Rough figures, taken from calculations and perturbed at random.

Result for the junction between GaAs0.875P0.125 and In0.1875Ga0.8125As0.625P0.375 on a (001) GaAs substrate, approximate HSE06 + spin-orbit coupling level, ΔEv (GaAs0.875P0.125 relative to In0.1875Ga0.8125As0.625P0.375): about 0.1 eV.
This section concerns the junction between SrZrO3 and BiYO3 on a (001) BiYO3 substrate, whose ΔEv (SrZrO3 relative to BiYO3) in approximate dielectric-dependent hybrid + spin-orbit coupling is -1.19 eV.
As for the junction between Al0.8125Ga0.1875As0.125P0.875 and Al0.1875Ga0.8125P on a (001) GaP substrate, the ΔEv (Al0.8125Ga0.1875As0.125P0.875 relative to Al0.1875Ga0.8125P) with approximate HSE06 + spin-orbit coupling comes out at about -0.55 eV.
Approximate HSE06 + spin-orbit coupling | the junction between In0.5Al0.5As and Al0.5Ga0.5As0.5Sb0.5 on a (001) InP substrate | ΔEv (In0.5Al0.5As relative to Al0.5Ga0.5As0.5Sb0.5) | -0.48 eV
The approximate HSE06 + spin-orbit coupling value of the ΔEv (Al0.625Ga0.375P relative to Al0.125Ga0.875P) for the junction between Al0.625Ga0.375P and Al0.125Ga0.875P on a (110) GaP substrate is about -0.6 eV.
Question: For In0.3125Al0.6875As/InP on InP(110), what is the ΔEv (In0.3125Al0.6875As relative to InP) in approximate HSE06 + spin-orbit coupling? Answer: 0.20 eV.
This section concerns the junction between AlAs0.75Sb0.25 and Ge on a (110) ZnSe0.9375Te0.0625 substrate, whose ΔEv (AlAs0.75Sb0.25 relative to Ge) in approximate HSE06 + spin-orbit coupling is about -0.7 eV.
System: NaTaO3/NaNbO3 on LaAlO3(001); functional: approximate dielectric-dependent hybrid + spin-orbit coupling; ΔEv (NaTaO3 relative to NaNbO3): about -0.39 eV.
